Estimated by a model fitted to DFT

When the Fddd TiSi2(111)/Cmcm ZrGe2(001) interface is calculated with ML-predicted r²SCAN+rVV10, the work per unit area to separate the interface into two free surfaces is 1.85 J/m^2.
When the I4_1/amd ThCl4(001)/Pm-3m RbGeI3(110) interface is calculated with ML-predicted r²SCAN+rVV10, the work per unit area to separate the interface into two free surfaces is 0.2 J/m^2.